## NaNi2Al2Ge2SbO12 (P-1)
ML-r2SCAN+U+rVV10 results
separation of the two highest valence bands in the VBM spin channel: 0.05 eV

## orthorhombic U3O7F (Amm2)
ML-r2SCAN+U results
separation of the two highest valence bands in the VBM spin channel: 0.01 eV

## Ra5Os3O15Cl (P63cm)
ML-r²SCAN results
separation of the two highest valence bands in the VBM spin channel: 0.00 eV

## trigonal rubidium silver manganese chloride RbAgMnCl6 (P312)
ML-r2SCAN+U+rVV10 results
separation of the two highest valence bands in the VBM spin channel: 0.01 eV

## tetragonal rubidium europium chloride Rb2EuCl4 (P42/nmc)
ML-r2SCAN+rVV10 results
separation of the two highest valence bands in the VBM spin channel: 0.00 eV

## hexagonal MnBr2O7 (P63/m)
ML-r2SCAN+U results
separation of the two highest valence bands in the VBM spin channel: 0.00 eV

## KTlCu2Br4 (I222)
ML-r2SCAN+rVV10 results
separation of the two highest valence bands in the VBM spin channel: 0.31 eV

## trigonal potassium iron ruthenium oxide KFeRuO6 (P312)
ML-r2SCAN+U results
separation of the two highest valence bands in the VBM spin channel: 0.06 eV

## KCuUSe3 (Cmcm)
ML-r2SCAN+rVV10 results
separation of the two highest valence bands in the VBM spin channel: 0.01 eV

## NaBiCr4O8 (P2/m)
ML-r2SCAN+U results
separation of the two highest valence bands in the VBM spin channel: 0.12 eV

## cubic manganese ditelluride (Pa-3)
ML-r²SCAN results
separation of the two highest valence bands in the VBM spin channel: 0.01 eV

## monoclinic copper chromium zirconium sulfide CuCrZrS4 (P2/m)
ML-r²SCAN results
separation of the two highest valence bands in the VBM spin channel: 0.03 eV

## FrRb2Os3Br4O9 (Pm)
ML-r2SCAN+rVV10 results
separation of the two highest valence bands in the VBM spin channel: 0.05 eV

## triclinic CoZnGe2O6 (P-1)
ML-r2SCAN+U results
separation of the two highest valence bands in the VBM spin channel: 0.03 eV

## triclinic BaFeW2O8 (P-1)
ML-r2SCAN+U results
separation of the two highest valence bands in the VBM spin channel: 1.26 eV

## monoclinic strontium manganese vanadium oxide SrMnV2O7 (C2)
ML-r2SCAN+U results
separation of the two highest valence bands in the VBM spin channel: 0.24 eV

## orthorhombic lithium neptunium oxide Li3NpO4 (Fmmm)
ML-r²SCAN results
separation of the two highest valence bands in the VBM spin channel: 0.16 eV

## monoclinic PuNO4 (P21/c)
ML-r²SCAN results
separation of the two highest valence bands in the VBM spin channel: 0.00 eV

## K2Co3P2O8(OH)2 (C2/m)
ML-r2SCAN+U results
separation of the two highest valence bands in the VBM spin channel: 0.02 eV

## Ba2CuBeCr2F14 (C2/c)
ML-r2SCAN+U results
separation of the two highest valence bands in the VBM spin channel: 0.00 eV

## monoclinic Mn2LaKSiO8 (C2/c)
ML-r²SCAN results
separation of the two highest valence bands in the VBM spin channel: 0.00 eV

## monoclinic rubidium cerium yttrium sulfide Rb3Ce2YS6 (C2/m)
ML-r2SCAN+rVV10 results
separation of the two highest valence bands in the VBM spin channel: 0.36 eV

## Zn4Fe3CoF16 (P213)
ML-r2SCAN+U+rVV10 results
separation of the two highest valence bands in the VBM spin channel: 0.01 eV

## monoclinic manganese vanadium telluride Mn2VTe3 (P21/m)
ML-r2SCAN+rVV10 results
separation of the two highest valence bands in the VBM spin channel: 0.04 eV